{"compound": "cubic IrSrAs", "space_group": "No. 198", "method": "ML-r2SCAN meta-GGA", "interband ε2 (1.25 eV)": 18}
{"compound": "orthorhombic Sb2RhCu2", "space_group": "No. 71", "method": "ML-r2SCAN meta-GGA", "interband ε2 (1.25 eV)": 31}
{"compound": "rhombohedral Zn2Au7Sr2", "space_group": "No. 148", "method": "ML-r2SCAN meta-GGA", "interband ε2 (1.25 eV)": 30}
{"compound": "orthorhombic AgAu3Ca4", "space_group": "No. 25", "method": "ML-r2SCAN meta-GGA", "interband ε2 (1.25 eV)": 16}
{"compound": "orthorhombic Sc4GeTe2", "space_group": "No. 72", "method": "ML-r2SCAN meta-GGA", "interband ε2 (1.25 eV)": 13}
{"compound": "tetragonal Cu3IrHf8", "space_group": "No. 123", "method": "ML-r2SCAN meta-GGA", "interband ε2 (1.25 eV)": 29}
{"compound": "monoclinic Cu2Pt2Ba3", "space_group": "No. 12", "method": "ML-r2SCAN meta-GGA", "interband ε2 (1.25 eV)": 16}
{"compound": "tetragonal Pd8Ir4Mg", "space_group": "No. 139", "method": "ML-r2SCAN meta-GGA", "interband ε2 (1.25 eV)": 49}
{"compound": "monoclinic Co24YbSi4As", "space_group": "No. 8", "method": "ML-r2SCAN meta-GGA", "interband ε2 (1.25 eV)": 39}
{"compound": "LaRhInSn2", "space_group": "I-4m2", "method": "ML-r2SCAN meta-GGA", "interband ε2 (1.25 eV)": 29}
{"compound": "tetragonal RuCaSrS4", "space_group": "No. 107", "method": "ML-r2SCAN meta-GGA", "interband ε2 (1.25 eV)": 1.5}
{"compound": "rhombohedral GeAs3Se6", "space_group": "No. 146", "method": "ML-r2SCAN meta-GGA", "interband ε2 (1.25 eV)": 4.7}